Machine-learning estimates, not calculations

Compound  Functional  Remark  Work of separation [J/m²]
β-Co(110) with a cubic ScAs(100) overlayer  ML-r2SCAN+rVV10  -  2.26
orthorhombic Pb2OClF(010) with an orthorhombic ZnAs(010) overlayer  ML-r2SCAN+rVV10  -  0.35
B1 TbTe(100) with a tetragonal NbRu(101) overlayer  ML-r2SCAN+rVV10  -  2.11
tetragonal KAgO(101) with an orthorhombic PbO(100) overlayer  ML-r2SCAN+rVV10  -  0.41
orthorhombic BaAu2P4(001) with a cubic ScN(100) overlayer  ML-r2SCAN+rVV10  -  1
TiO2(100) (P42/mnm) with an orthorhombic FeSe2(001) overlayer  ML-r2SCAN+rVV10  -  0.43
orthorhombic NbB(010) with a tetragonal Hf5Te4(110) overlayer  ML-r2SCAN+rVV10  -  2.36
rhombohedral InF3(10-14) with a cubic InAs(110) overlayer  ML-r2SCAN+rVV10  -  0.99
cubic CdTe(100) with a tetragonal BaTe2(112) overlayer  ML-r2SCAN+rVV10  -  0.55
NaCl-type ThP(100) with an orthorhombic PtSi(011) overlayer  ML-r2SCAN+rVV10  -  1.8
cubic Pd13Te3(100) with a cubic ZrRh3(100) overlayer  ML-r2SCAN+rVV10  -  3.92
olivine-type BeAl2O4(100) with a body-centered cubic Nb(100) overlayer  ML-r2SCAN+rVV10  this method failed a lab check: work of separation  2.24
orthorhombic FeAl6(001) with a trigonal TiTe2(0001) overlayer  ML-r2SCAN+rVV10  -  0.85
orthorhombic InS(101) with an orthorhombic Ag3Sn(100) overlayer  ML-r2SCAN+rVV10  this method failed a lab check: work of separation  0.79
P6/mmm VB2(10-12) on P63/mmc Zr2InN(0001)  ML-r2SCAN+rVV10  -  4.41
cubic Nb3Ge(110) with a face-centered cubic Al(111) overlayer  ML-r2SCAN+rVV10  -  4.22
Pnma Ir3Si4(100) on C2/m Ti8Se3(001)  ML-r2SCAN+rVV10  -  3.25
V(110)/TaB(111)  ML-r2SCAN+rVV10  this method has passed no lab check, and failed one on pairs that react  5.21
Fd-3m ZnFe2O4(100) on C2/m Ga2O3(100)  ML-r2SCAN+rVV10  -  1.35
I4/mcm Ta2B(101) on Cmcm SnSe(111)  ML-r2SCAN+rVV10  this method failed a lab check: work of separation  2.89
trigonal Sb2Te(0001) with a hexagonal YGa2(0001) overlayer  ML-r2SCAN+rVV10  -  2.12
orthorhombic Si2CN4(100) with a 3C-Ag(110) overlayer  ML-r2SCAN+rVV10  this method failed a lab check: work of separation  0.89
Mn5Si3-type Y5Si3(0001) with a cubic Fe(110) overlayer  ML-r2SCAN+rVV10  -  3.23
corundum-type Mg4Nb2O9(0001) with a trigonal CaMg2Sb2(0001) overlayer  ML-r2SCAN+rVV10  -  1.04